# Properties predicted by machine learning for materials that may not exist (not calculations)

crystal  functional  remark  result
AuIr on amorphous ZrO2  ML-r²SCAN  a learned potential made the glass; this method failed a lab check  effective work function 4.80 eV
amorphous Si54B33Zr13 oxide  ML-r²SCAN with HSE06's shift  a learned potential made the glass; this method failed a lab check  predicted Tauc gap 6.17 eV
Sb0.19Se0.62S0.19 glass  ML-r²SCAN+D3  a learned potential made the glass  energy of formation per atom -0.02 eV atom⁻¹
Hf0.64Pb0.22Ta0.14O1.85 glass  ML-r²SCAN+rVV10  a learned potential made the glass  E-modulus 98 GPa